Machine-learning estimates, not calculations

* P6/mmm ZrB2(0001) on Fd-3m YNi2(111): ML-estimated r2SCAN+rVV10 separation work 4.69 J/m2
* YAg(111) grown on NiSi2(111): ML-estimated r2SCAN+rVV10 separation work 2.54 J/m2
* LaH2(111) grown on Ni3Si(110): ML-estimated r2SCAN+rVV10 separation work 3.09 J/m2
* Fm-3m Ir2P(110) on P63mc MoN(10-10): ML-estimated r2SCAN+rVV10 separation work 3.42 J/m2
* hexagonal Co(10-10) grown on BAs(110): ML-estimated r2SCAN+rVV10 (remark: this method failed a lab check: work of separation) separation work 2.63 J/m2
* PtSe2(0001) grown on FeNi(101): ML-estimated r2SCAN+rVV10 separation work 1.7 J/m2
* IrSi(011) grown on HoHg(111): ML-estimated r2SCAN+rVV10 separation work 3.05 J/m2
* HfIr3(100) grown on orthorhombic BaTiO3(100): ML-estimated r2SCAN+rVV10 (remark: this method failed a lab check: work of separation) separation work 3.44 J/m2
* Cr3C(001) grown on Tl(10-11): ML-estimated r2SCAN+rVV10 separation work 2.03 J/m2
* P4132 Ta3Al2C(110) on Fm-3m Cu(110): ML-estimated r2SCAN+rVV10 separation work 3.97 J/m2
* I-42d ZnSnSb2(110) on Fm-3m Na2S(110): ML-estimated r2SCAN+rVV10 separation work 0.84 J/m2
* δ-NbN(100) grown on BaPd(010): ML-estimated r2SCAN+rVV10 separation work 0.98 J/m2
* Mo(110) grown on Mo2C(010): ML-estimated r2SCAN+rVV10 separation work 5.02 J/m2
* film of Rh(111) on C-terminated W2C(110) (ζ-Fe2N structure): ML-estimated r2SCAN+rVV10 (remark: this method has passed no lab check, and failed one on pairs that react) ideal work of separation (W_sep) 4.03 J/m2
* Pt2B(0001) grown on LiTa3O8(110): ML-estimated r2SCAN+rVV10 (remark: this method failed a lab check: work of separation) separation work 0.82 J/m2
* Fm-3m Co(110) on P63mc CdSe(10-10): ML-estimated r2SCAN+rVV10 (remark: this method failed a lab check: work of separation) separation work 1.68 J/m2
* Cmcm InBr(010) on R-3m Sr3P2O8(0001): ML-estimated r2SCAN+rVV10 separation work 0.44 J/m2
* P4132 Ta3Al2C(110) on P21/m MoTe2(001): ML-estimated r2SCAN+rVV10 separation work 1.22 J/m2
* film of Ca(111) on Ta2Si(101) (CuAl2 structure): ML-estimated r2SCAN+rVV10 (remark: this method has passed no lab check, and failed one on pairs that react) ideal work of separation (W_sep) 2.02 J/m2
* HfSi(001) grown on Si(111): ML-estimated r2SCAN+rVV10 (remark: this method failed a lab check: work of separation) separation work 3.04 J/m2
* Cs(100) grown on InP(100): ML-estimated r2SCAN+rVV10 (remark: this method failed a lab check: work of separation) separation work 0.91 J/m2
* AgGaSe2(110) grown on ThCl4(101): ML-estimated r2SCAN+rVV10 separation work 0.29 J/m2
* W2B(101) grown on MgPd(100): ML-estimated r2SCAN+rVV10 separation work 3.85 J/m2
* VB(001) grown on TiSe2(0001): ML-estimated r2SCAN+rVV10 separation work 1.37 J/m2
* W(110) on LaGaO3(010) (orthorhombic perovskite structure): ML-estimated r2SCAN+rVV10 (remark: this method failed a lab check: a work of adhesion's change between two substrates) ideal work of separation (W_sep) 2.88 J/m2
* AlN(11-20) grown on Ba2PbO4(110): ML-estimated r2SCAN+rVV10 separation work 2.03 J/m2
* Li3TaO4(001) grown on AlN(10-10): ML-estimated r2SCAN+rVV10 separation work 1.85 J/m2
* K2PtCl6(100) grown on LiZnN(100): ML-estimated r2SCAN+rVV10 separation work 0.67 J/m2
* NdZn(100) grown on Fe(100): ML-estimated r2SCAN+rVV10 separation work 3.09 J/m2
* Pt(100) grown on Cs2SnCl6(100): ML-estimated r2SCAN+rVV10 (remark: this method failed a lab check: work of separation) separation work 0.41 J/m2
* Cmcm ZrSi2(021) on Pm-3m YMg(110): ML-estimated r2SCAN+rVV10 separation work 2.96 J/m2
* FePt(100) grown on Pd7Se4(100): ML-estimated r2SCAN+rVV10 separation work 2.93 J/m2